At the ML-r2SCAN level, rhombohedral MgMn₂PtO₆ (R-3m) (at 300 kelvin) shows an isotopically pure lattice thermal conductivity of 13.1 W/(m K).
According to ML-r2SCAN+rVV10, monoclinic Ga₂SiSb₃ (C2) (at 300 kelvin) has an isotopically pure lattice thermal conductivity of 16.7 W/(m K).
At the ML-r2SCAN level, triclinic C₈H₉Cl₂NO₄ (P-1) (at 300 kelvin) shows an isotopically pure lattice thermal conductivity of 1.33 W/(m K).
At the ML-r2SCAN level, orthorhombic La₃Si₂Bi₃S₆O₉ (Pna2₁) (at 300 kelvin) shows an isotopically pure lattice thermal conductivity of 0.89 W/(m K).
At the ML-r2SCAN level, hexagonal Tl₃SbO₄ (P6₃) (at 300 kelvin) shows an isotopically pure lattice thermal conductivity of 0.59 W/(m K).
At the ML-r2SCAN+rVV10 level, orthorhombic CsHoSe₂ (Cccm) (at 300 kelvin) shows an isotopically pure lattice thermal conductivity of 2.30 W/(m K).
According to ML-r2SCAN, PrAuTe2 (Pbcm) (at 300 K) has an isotopically pure lattice thermal conductivity of 0.85 W/(m K).
At the ML-r2SCAN level, Y2ZnSe4 (Fd-3m) shows a direction-averaged phonon thermal conductivity of the isotopically pure crystal at room temperature from the Boltzmann transport equation with r2SCAN of 4.3 W/(m K).
At the ML-r2SCAN level, tetragonal Rb₄SiO₄ (rubidium orthosilicate) (I-4) shows a direction-averaged phonon thermal conductivity of the isotopically pure crystal at room temperature from the Boltzmann transport equation with r2SCAN of 0.77 W/(m K).
According to ML-r2SCAN+U, rhombohedral Mn₂CsBiO₆ (R3) (at 300 kelvin) has an isotopically pure lattice thermal conductivity of 4.1 W/(m K).
At the ML-r2SCAN+rVV10 level, K2PdS2 (Immm) (at 300 K) shows an isotopically pure lattice thermal conductivity of 4.1 W/(m K).
According to ML-r2SCAN, monoclinic Nd₂Ta₂O₇Cl₂ (C2/m) has a direction-averaged phonon thermal conductivity of the isotopically pure crystal at room temperature from the Boltzmann transport equation with r2SCAN of 6.8 W/(m K).
At the ML-r2SCAN level, Na2HgO2 (P43212) shows a direction-averaged phonon thermal conductivity of the isotopically pure crystal at room temperature from the Boltzmann transport equation with r2SCAN of 3.3 W/(m K).
At the ML-r2SCAN+rVV10 level, rhombohedral Bi₆SnSe₁₀ (R-3m) shows a direction-averaged phonon thermal conductivity of the isotopically pure crystal at room temperature from the Boltzmann transport equation with r2SCAN of 1.42 W/(m K).
At the ML-r2SCAN+U level, ZnNiP2O7 (P-1) (at 300 K) shows an isotopically pure lattice thermal conductivity of 3.7 W/(m K).
At the ML-r2SCAN level, monoclinic Gd₄Se₃S₄ (C2/m) (at 300 kelvin) shows an isotopically pure lattice thermal conductivity of 3.03 W/(m K).